Output of a DFT surrogate for materials that may not exist (not first-principles results)

ML-r2SCAN+U run on Ba4Fe3InO12 (Im-3m) finished: absorption of a small sphere in water (700 to 1350 nm) = 17.1 μm²/μm³